Estimated by a model fitted to DFT

monoclinic hafnium oxide, complex formed by interstitial nitrogen and interstitial nickel
functional: estimated HSE06 hybrid DFT
remark: shallow levels aren't counted
transition level above valence band (+4/+3): 1.32 eV

α-alumina (space group R$\bar{3}$c), complex formed by interstitial potassium and interstitial manganese
functional: estimated HSE06 hybrid DFT
remark: shallow levels aren't counted
transition level above valence band (+4/+3): 1.4 eV

monoclinic zirconia (space group P2$_{1}$/c), complex formed by oxygen-site fluorine and oxygen-site sulfur
functional: ML-HSE06 hybrid DFT
remark: shallow levels aren't counted
transition level above valence band (+1/0): 4.98 eV

diamond cubic silicon (space group Fd$\bar{3}$m), complex formed by zinc at a substitutional site and interstitial iron
functional: estimated HSE06 hybrid DFT
remark: shallow levels aren't counted
transition level above valence band (+1/0): 0.15 eV

3C-silicon carbide (space group F$\bar{4}$3m), complex formed by carbon-site bromine and carbon-site chlorine
functional: ML-predicted HSE06 hybrid DFT
remark: shallow levels aren't counted
transition level above valence band (+1/0): 2.21 eV

β-gallium oxide, complex formed by a gallium interstitial and interstitial nitrogen
functional: ML-HSE06 hybrid DFT
remark: shallow levels aren't counted
transition level above valence band (+2/0): 4.09 eV

α-quartz silica (space group P3$_{2}$21), complex formed by interstitial copper and interstitial potassium
functional: ML-HSE06 hybrid DFT
remark: shallow levels aren't counted
transition level above valence band (+3/+2): 0.94 eV

ordered Hf$_{0.5}$Zr$_{0.5}$O$_{2}$ (space group Pc), complex formed by zirconium-site lanthanum and an oxygen interstitial, long-range-ordered alloy
functional: estimated HSE06 hybrid DFT
remark: shallow levels aren't counted
transition level above valence band (+2/+1): 0.65 eV